Within an ML model of the study of a defect (r2SCAN, against HSE06's band edges), hydrogen in an interstitial position (H(i)) in Cs2PuO5 [P-1] (remark: further charges may be stable) is found to have a defect formation energy for a midgap Fermi level, minimized over the allowed atomic chemical potentials of 0.02 eV. Fluorine at the oxygen position (FO) in RbSn2(AsO4)3 [R-3] (in the growth that favours it most) was studied in ML-r2SCAN with HSE06 band edges (remark: further charges may be stable), where its defect formation energy E^f for a mid-gap Fermi level equals 0.23 eV.